β-Al0.75In0.25GaO3/β-Al1.25In0.25Ga0.5O3 on β-Ga2O3(010) / an ML model of a dielectric-dependent hybrid with spin–orbit coupling (remark: this method failed a lab check) / electron barrier from the first layer into the second: 0.23 eV
β-Al$_{0.25}$In$_{0.5}$Ga$_{1.25}$O$_{3}$–β-In$_{0.5}$Al$_{1.5}$O$_{3}$ heterointerface, pseudomorphic on β-Al$_{0.5}$Ga$_{1.5}$O$_{3}$(001) / an ML model of a dielectric-dependent hybrid with spin–orbit coupling (remark: this method failed a lab check) / electron barrier from the first layer into the second: 1.02 eV
Na$_{0.5}$K$_{0.5}$TaO$_{3}$–Ca$_{0.5}$Ba$_{0.5}$HfO$_{3}$ heterointerface, pseudomorphic on LaGaO$_{3}$(001) / an ML model of a dielectric-dependent hybrid with spin–orbit coupling (remark: this method failed a lab check) / electron barrier from the first layer into the second: 1.92 eV
La0.5Y0.5InO3/LaInO3 on LaAl0.25Sc0.75O3(001) / an ML model of a dielectric-dependent hybrid with spin–orbit coupling (remark: this method failed a lab check) / electron barrier from the first layer into the second: 0.10 eV
CaGe$_{0.5}$Zr$_{0.5}$O$_{3}$–SrTi$_{0.75}$Sn$_{0.25}$O$_{3}$ heterointerface, pseudomorphic on SrTiO$_{3}$(001) / an ML model of a dielectric-dependent hybrid with spin–orbit coupling (remark: this method failed a lab check) / electron barrier from the first layer into the second: -2.38 eV
β-In$_{0.5}$Al$_{1.5}$O$_{3}$–β-Ga$_{0.5}$Al$_{1.5}$O$_{3}$ heterointerface, pseudomorphic on β-Al$_{0.25}$Ga$_{1.75}$O$_{3}$($\bar{2}$01) / an ML model of a dielectric-dependent hybrid with spin–orbit coupling (remark: this method failed a lab check) / electron barrier from the first layer into the second: 0.25 eV
Ca$_{0.5}$Sr$_{0.5}$SnO$_{3}$–Ba$_{0.5}$Sr$_{0.5}$Hf$_{0.25}$Ti$_{0.75}$O$_{3}$ heterointerface, pseudomorphic on PbHfO$_{3}$(001) / an ML model of a dielectric-dependent hybrid with spin–orbit coupling (remark: this method failed a lab check) / electron barrier from the first layer into the second: -0.01 eV
KTaO$_{3}$–LaSc$_{0.75}$Ga$_{0.25}$O$_{3}$ heterointerface, pseudomorphic on SrSn$_{0.5}$Ti$_{0.5}$O$_{3}$(001) / an ML model of a dielectric-dependent hybrid with spin–orbit coupling (remark: this method failed a lab check) / electron barrier from the first layer into the second: 2.78 eV
β-Ga$_{0.5}$Al$_{1.5}$O$_{3}$–β-In$_{0.25}$Al$_{0.75}$GaO$_{3}$ heterointerface, pseudomorphic on β-Al$_{1.25}$In$_{0.5}$Ga$_{0.25}$O$_{3}$($\bar{2}$01) / an ML model of a dielectric-dependent hybrid with spin–orbit coupling (remark: this method failed a lab check) / electron barrier from the first layer into the second: -0.64 eV
CaSnO3/PbSnO3 on BiGa0.75Sc0.25O3(001) / an ML model of a dielectric-dependent hybrid with spin–orbit coupling (remark: this method failed a lab check) / electron barrier from the first layer into the second: -0.66 eV
Y$_{0.5}$La$_{0.5}$ScO$_{3}$–BiScO$_{3}$ heterointerface, pseudomorphic on LaSc$_{0.5}$In$_{0.5}$O$_{3}$(001) / an ML model of a dielectric-dependent hybrid with spin–orbit coupling (remark: this method failed a lab check) / electron barrier from the first layer into the second: -1.86 eV
Ca0.5Pb0.5Zr0.5Hf0.5O3/LaAl0.5Sc0.5O3 on SrTiO3(001) / an ML model of a dielectric-dependent hybrid with spin–orbit coupling (remark: this method failed a lab check) / electron barrier from the first layer into the second: 0.80 eV
LaScO3/Ca0.5Pb0.5SnO3 on KNbO3(001) / an ML model of a dielectric-dependent hybrid with spin–orbit coupling (remark: this method failed a lab check) / electron barrier from the first layer into the second: -2.14 eV
AgTaO$_{3}$–PbSnO$_{3}$ heterointerface, pseudomorphic on NdGaO$_{3}$(001) / an ML model of a dielectric-dependent hybrid with spin–orbit coupling (remark: this method failed a lab check) / electron barrier from the first layer into the second: -0.10 eV
SrGeO$_{3}$–BiScO$_{3}$ heterointerface, pseudomorphic on PrScO$_{3}$(001) / an ML model of a dielectric-dependent hybrid with spin–orbit coupling (remark: this method failed a lab check) / electron barrier from the first layer into the second: 2.03 eV
PbZr0.75Sn0.25O3/K0.5Ag0.5NbO3 on SrTiO3(001) / an ML model of a dielectric-dependent hybrid with spin–orbit coupling (remark: this method failed a lab check) / electron barrier from the first layer into the second: -0.97 eV